Every entry in this file is a machine-learned estimate of what the listed functional would return, not a calculated or measured result. Some random noise has been added.

Evaluating the defect-pair binding energy (all species neutral, positive for attraction) for the nearest-neighbour configuration of Mo on the Al sublattice and Hf on the Al sublattice in Al2O3 (R-3c) with ML-HSE06 gives 1.04 eV.
System: a single Nb interstitial and substitutional Se on the Si site in adjacent positions in the SiGe (F-43m) lattice; functional: ML-HSE06; pair binding energy (energy of the isolated neutral defects minus that of the neutral pair): 0.56 eV.
In the ML-HSE06 description of a complex of interstitial Pt and Ru at an interstitial site at nearest-neighbour separation in cubic BN (remark: all defects neutral), the defect-defect binding energy is about 2.4 eV.
With ML-HSE06, the pair binding energy for the nearest-neighbour pair of Co occupying one B site and Mg substituting for B in zinc-blende BAs (remark: all defects neutral) is 0.42 eV.
For the solute segregation energy (energy with the dopant at its preferred interface site less that with it in the semiconductor) for the IrSi/Si(110) heterointerface hosting Ga at a site normally held by Si (remark: an idealized interface), the ML-r2SCAN value is -1.00 eV.
The ML-r2SCAN data give the relaxed interfacial work of separation for an overlayer of Ni(001) on X2 oxyorthosilicate-type Y2SiO5(001) with Cl at a coverage of 0.38 ML at the buried interface (remark: not checked against measurements) as 0.3 J/m2.
According to ML-r2SCAN, the interface segregation energy (referenced to the dopant inside the semiconductor, negative if the best interface site attracts it) for interstitial Ti located at the Si(001)/Pt3Ga boundary (remark: an idealized interface) equals -2.4 eV.
ML-r2SCAN | the Ni3Ge/Si(111) interface with interstitial Pd (remark: an idealized interface) | minimum segregation energy (interface minus semiconductor interior, at the most favourable site) | -1.55 eV
This section concerns the Mo_i defect at the interface between Fe3Si and Si(111) (remark: an idealized interface), whose segregation energy (negative when the best interface site is more stable than a site inside the semiconductor) in ML-r2SCAN is -2.1 eV.
For the neutral-state binding energy of an extra Ti atom between lattice sites adjacent to the Cl_i defect in bulk 2H-WSe2, ML-HSE06 yields 1.8 eV.
Within the ML-HSE06 approximation, the neutral-pair binding energy for GeO2 (P3121) with Bi substituting for O sitting right next to substitutional P on the O site takes the value 1.5 eV.
Our ML-r2SCAN+rVV10 estimate of the interfacial work of separation (both surfaces relaxed, impurity retained by the one that binds it more strongly) for Cu(111) deposited over 8.1 atoms/nm² of F on paratellurite-type TeO2(101) (remark: this method failed a lab check: a work of adhesion's change between two substrates) is 0.5 J/m².
We report the ML-HSE06 defect-pair binding energy (all species neutral, positive for attraction) for P on the Te sublattice adjacent to a vacancy left by a missing Zn atom in zinc-blende ZnTe as about -0.3 eV.
We consider Ca(001) on B-ended aluminium diboride-type ZrB2(0001) with 9.6e14 atoms/cm² of F trapped beneath the film (remark: not checked against measurements), for which the ML-r2SCAN interfacial work of separation (both surfaces relaxed, impurity retained by the one that binds it more strongly) is 3.19 J/m².
Applied to interstitial W at the interface of Si(001) with an overlayer of Tl (remark: an idealized interface), ML-r2SCAN gives the bulk-to-interface transfer energy (dopant energy at the best interface site minus that in the semiconductor) as -0.6 eV.
ML-r2SCAN film-substrate work of separation (including relaxation, with the impurity remaining on the surface where it is more stable) for Pt(111) in contact with RuO2(110) (rutile structure) across an interface containing 5.1 H atoms per square nanometre (remark: not checked against measurements): 0.9 J/m².
Applied to the C_O substitutional defect immediately neighbouring an interstitial Li atom in rutile GeO2, ML-HSE06 gives the pair binding energy (energy of the isolated neutral defects minus that of the neutral pair) as 1.6 eV.
